crystal	space group	system	method	ΔEf [eV]
V₅ZrC₆	C2/m	Va_{C}⁰ center, C-rich	ML-r²SCAN	-0.31